Values estimated by a neural network for materials that may not exist.

ML-r²SCAN gives monoclinic CuY$_2$CaO$_5$ (P2$_1$/c) a r2SCAN-calculated ε$_{inf}$ of 4.71.
ML-r2SCAN and r2SCAN+rVV10 gives tetragonal Sr$_2$OSe (P4/nmm) a high-frequency dielectric constant of 4.27.
ML-r²SCAN predicts that monoclinic RbSiOF$_3$ (P2$_1$/c) has a r2SCAN-calculated ε$_{inf}$ of 2.02.
ML-HSE06 gives orthorhombic Ca$_3$Rb$_2$S$_4$ (Ibam) a high-frequency dielectric constant of 3.37.
ML-HSE06 predicts that BaNi4O8 (R-3m) has a high-frequency dielectric constant of 5.60.
ML-r²SCAN predicts that tetragonal TiScNaO$_4$ (P4$_1$22) has a r2SCAN-calculated ε$_{inf}$ of 4.05.
ML-HSE06 gives orthorhombic AlSiBiB$_2$O$_8$ (Pmm2) a high-frequency dielectric constant of 3.52.
ML-HSE06 gives Sr3MgPdO6 (R-3c) a high-frequency dielectric constant of 4.14.
ML-HSE06 gives monoclinic Mo$_7$CrNa$_4$O$_{26}$ (P2/c) a high-frequency dielectric constant of 3.78.
ML-HSE06 gives tetragonal Li$_3$KSiO$_4$ (I4/m) a high-frequency dielectric constant of 2.52.
ML-HSE06 predicts that triclinic Cu$_4$Mg$_3$Y$_4$CaSe$_8$S$_4$ (P$\bar{1}$) has a high-frequency dielectric constant of 6.61.
ML-r²SCAN predicts that tetragonal Nb$_4$Ba$_3$O$_{13}$ (P4/mmm) has a high-frequency dielectric constant of 5.31.
ML-HSE06, on the structure from r2SCAN+U predicts that hexagonal ScNdO$_3$ (P6$_3$cm) has a high-frequency dielectric constant of 3.81.
ML-r²SCAN gives cubic LiCl (Fm$\bar{3}$m) a r2SCAN-calculated ε$_{inf}$ of 2.82.
ML-r2SCAN and r2SCAN+rVV10 predicts that tetragonal PtTcTl$_3$Cl$_8$ (P4/mmm) has a high-frequency dielectric constant of 4.49.
ML-r²SCAN gives MnCr2Se3S (Cm) a high-frequency dielectric constant of 10.5.
ML-HSE06 predicts that tetragonal Sn$_5$Np$_6$Li$_4$Ba$_5$S$_{20}$ (I$\bar{4}$) has a high-frequency dielectric constant of 7.09.
ML-r²SCAN gives monoclinic Sr$_2$BaO$_3$ (C2) a high-frequency dielectric constant of 3.66.
ML-r2SCAN and r2SCAN+rVV10 predicts that orthorhombic Ga$_2$S$_3$ (Imm2) has a high-frequency dielectric constant of 5.46.
ML-r2SCAN and r2SCAN+rVV10 gives monoclinic Ge$_2$CdTe$_3$ (Cc) a high-frequency dielectric constant of 15.0.
ML-HSE06 gives Sc2Sn2O5 (R-3m) a high-frequency dielectric constant of 5.03.
ML-r²SCAN gives monoclinic PdAgCsSe$_2$ (P2$_1$/m) a r2SCAN-calculated ε$_{inf}$ of 8.7.
ML-HSE06 gives Ba2Mg3Cd4As14 (P21/c) a high-frequency dielectric constant of 10.8.
ML-HSE06, on the structure from r2SCAN predicts that trigonal La$_3$O$_4$ (P$\bar{3}$m1) has a high-frequency dielectric constant of 5.63.
ML-r²SCAN gives In7GaSn6O24 (P-1) a high-frequency dielectric constant of 4.36.
ML-HSE06 predicts that Sr6Ge3Te6Se2S4 (P21/c) has a high-frequency dielectric constant of 6.48.
ML-HSE06 gives tetragonal ScSr$_3$O$_4$F (I4/mcm) a high-frequency dielectric constant of 3.28.
ML-HSE06 predicts that CdGaAsS (Pmn21) has a high-frequency dielectric constant of 7.63.
ML-r²SCAN gives orthorhombic NbRhCa$_4$O$_8$ (Cmmm) a high-frequency dielectric constant of 4.69.
ML-HSE06 predicts that monoclinic InZr$_3$Ca$_3$Ge$_3$F$_{18}$ (Pc) has a high-frequency dielectric constant of 3.10.
ML-r²SCAN gives trigonal GaSbO$_4$ (P3$_2$) a r2SCAN-calculated ε$_{inf}$ of 3.42.
ML-HSE06 predicts that double perovskite NbErSr$_2$O$_6$ has a high-frequency dielectric constant of 4.02.